Predictions of a model fitted to DFT

We ran an ML model of a dielectric-dependent hybrid with spin–orbit coupling on the CaTiO3/LaAlO3 interface, coherently strained to (001)-oriented PrScO3 (remark: this method failed a lab check) and found that its conduction-band edge of LaAlO3 above that of CaTiO3 is 1.45 eV.
When Sr2Ho3Rh4In10 (P4/mbm, No. 127) is calculated with ML-r2SCAN, the shear modulus is 37.7 GPa.
When glassy Si28Ge3.7Zr1.7O66.7 is calculated with ML-r2SCAN (remark: a learned potential made the glass), the dielectric constant κ (static) is 4.26.
We ran ML-r2SCAN on V3CrN (C2/m, No. 12) and found that its formation energy is -0.59 eV per atom.
We ran ML-r2SCAN on La4Ni5Ge7B (P4/mmm) and found that its formation energy is -0.69 eV per atom.
We ran ML-r2SCAN with HSE06 band edges on the ZrRu/CdS(000-1) interface (remark: this method failed a lab check) and found that its Schottky barrier to the conduction band is 0.34 eV.
When LiCoP2O7 (P2_1, No. 4) is calculated with ML-r2SCAN+U, the estimated band gap is 1.60 eV.
When AlFe2W2N2O14 (P-1, No. 2) (for T = 300 K) is calculated with ML-r2SCAN+U, the isotopically pure lattice thermal conductivity is 2.93 W/m·K.